These notes report only estimates from a machine-learned model of what the named methods would give, not calculations or measurements. Some random noise has been added.

For an interface holding Zr at 0.45 monolayer coverage between Cd(0001) and YF₃(010) (remark: not checked against measurements), we find the estimated r2SCAN interfacial work of separation to be 0.92 J m-2.
The estimated HSE06 prediction for the pair binding energy (positive means attraction) for neutral defects of the boron interstitial complexed with niobium incorporated on the germanium sublattice in zincblende Si0.5Ge0.5 (an ordered alloy) is 1.8 eV.
The value we adopt for the estimated r2SCAN interface segregation energy (lowest-energy interface site minus semiconductor bulk site) of one N atom in an interstitial position placed at the Hf₅Ge₃-on-SiGe(110) interface (remark: an idealized interface) is -2.0 eV.
Turning to the (P(Si) + Ag(i)) complex in Si-I, the estimated HSE06 binding energy (positive if they attract) (between neutral defects) amounts to 0.2 eV.
Next is the W(110)/B-terminated Mo₂B(001) boundary decorated with 13.1 atoms of Cl per square nanometre (remark: this method has passed no lab check, and failed one on pairs that react), where estimated r²SCAN+rVV10 puts the work of separation at 1.3 J m-2.
The estimated r2SCAN functional places the segregation energy (final minus initial energy as the dopant leaves the semiconductor interior for the best interface site) for a single Pd interstitial located at the SiGe₃(001)/SiO₂ boundary (remark: an idealized interface; a learned potential made the glass) at about -1.19 eV.
Applied to the Al-on-Si substitution at the Er₅Si₃/Si(001) interface (remark: an idealized interface), estimated r2SCAN gives the best-site segregation energy as about -1.0 eV.
If estimated r2SCAN is used for a film of Tl(0001) on Ti-terminated Ti₂AlC(0001) with O at 0.57 monolayer coverage at the interface (remark: not checked against measurements), the resulting relaxed work of separation is 0.8 J m-2.
For the binding energy (neutral defects, positive = bound) of La on Sr's site next to Nb on Sr's site in tetragonal SrTiO3 (I4/mcm), estimated HSE06 yields about 0.2 eV.
In this work, the binding energy (positive if they attract) (between neutral defects) for Sc_i–Na_i in alpha-Al2O3 (R-3c, no. 167) at the estimated HSE06 level is about -0.3 eV.
In estimated HSE06, the binding energy (positive if they attract) (between neutral defects) associated with the complex formed by a F-for-Si substitution and a La-for-Ge substitution in zinc-blende Si0.5Ge0.5 (F-43m, chemically ordered alloy) is about 4.0 eV.
The predicted segregation energy (best interface site versus semiconductor bulk, negative values favour pile-up) for an interstitial C atom in the interfacial region of NiSi₂ (fluorite type)/SiGe(110) (remark: an idealized interface), using estimated r2SCAN, is -0.9 eV.
If you need the complex binding energy (neutral defects, positive means attraction) for a sulfur substitutional on nitrogen neighboring an interstitial tantalum atom in beta-Si$_3$N$_4$, estimated HSE06 gives 0.45 eV.
System: a single Bi atom replacing Ge located at the Ge(001)/Nb₃Au₂ boundary (remark: an idealized interface); functional: estimated r2SCAN; segregation energy (negative when the best interface site is more stable than a site inside the semiconductor): about -1.4 eV.
For the WC/Si(001) interface with one Ge atom in place of a host Si atom (remark: an idealized interface), the estimated r2SCAN segregation energy (dopant energy at the best interface site minus that inside the semiconductor) is -0.39 eV.
Estimated relaxed separation work for the In(101)/TaN-terminated Ta₂N(112̄1) junction incorporating O at a coverage of 0.55 ML (remark: this method has passed no lab check, and failed one on pairs that react) (estimated r²SCAN+rVV10): 0.9 J m-2.
